Surrogate-model predictions

Compound, Theory, Remark, W_sep [J m⁻²]
NaCl-type ThSe(100)/marcasite-type NiSb2(101), ML-estimated r2SCAN+rVV10, -, 1.45
interface between Be(0001) and NaF(001) (rock salt structure), ML-estimated r2SCAN+rVV10, this method failed a lab check: a work of adhesion's change between two substrates, 0.31
Pm-3m LaPb3(100) on Fm-3m Co2MnGa(111), ML-estimated r2SCAN+rVV10, -, 2.68
MoSi2-type OsAl2(001)/cubic AlP(100), ML-estimated r2SCAN+rVV10, -, 1.89
fluorite-type PrH2(111)/cementite-type Cr3C(001), ML-estimated r2SCAN+rVV10, -, 2.82
tetragonal Hf3Te2(001)/cubic BN(110), ML-estimated r2SCAN+rVV10, this method failed a lab check: work of separation, 0.39
Td-TaIrTe4(001)/hexagonal Sr(0001), ML-estimated r2SCAN+rVV10, -, 1.22
orthorhombic BaCO3(101)/β-NaN3(01-12), ML-estimated r2SCAN+rVV10, -, 0.41
anti-ThCr2Si2-type Gd2BiO2(101)/marcasite-type CuSe2(010), ML-estimated r2SCAN+rVV10, -, 1.32
bcc Cr(110)/cubic YPd3(100), ML-estimated r2SCAN+rVV10, -, 3.9
Im-3m Ta(110) on I4/mmm Hf3Te2(001), ML-estimated r2SCAN+rVV10, -, 1.76
interface between W(110) and Sr2TiO4(001) (K2NiF4 structure), ML-estimated r2SCAN+rVV10, this method failed a lab check: a work of adhesion's change between two substrates, 1.44